Approximate values from a learned model for possibly hypothetical materials:

With ML-r2SCAN+rVV10, we obtain for a ZnSnAs₂ (110)/FePt (001) stack (remark: this method failed a lab check) a work of separation of 2.6 J/m².